# Approximate values from a learned model for real and hypothetical materials (not first-principles results)

Formula	Theory	Work of separation without relaxation [J/m²]
monolayer ZrSe3 on VTe2	ML-r2SCAN+rVV10	0.30
monolayer HfSe2 on HfTe2	ML-r2SCAN+rVV10	0.23
Sn(100)/1L PtS2 junction	ML-r2SCAN+rVV10	0.49
In(101)/1L MoTe2 junction	ML-r2SCAN+rVV10	0.45
Hf(0001)/1L Bi2Se3 junction	ML-r2SCAN+rVV10	5.18
Pb(110)/1L PdSe2 junction	ML-r2SCAN+rVV10	0.53
Ir(100)/1L GaS junction	ML-r2SCAN+rVV10	1.44
Fe(110)/1L GaSe junction	ML-r2SCAN+rVV10	1.07